# Surrogate-model predictions for real and hypothetical materials (not simulated directly)

We ran ML-r2SCAN+rVV10 with HSE06 band edges on a Re(0001) coating on α-cristobalite-structured SiO2(001) and found that its Schottky barrier Φ_n is 3.37 eV.
We ran ML-r²SCAN on RbLuF4 [Cmcm] and found that its effective mass of holes is 9.5 mₑ.